A fitted model's guesses for known or invented materials (not calculations)

NaHf7Sn2C6 (space group P-3m1, No. 164)
functional: ML-r²SCAN
formation energy: -0.85 eV per atom

CaRhSb2 (space group C2/m, No. 12)
functional: ML-r2SCAN+rVV10
K_0: 72 GPa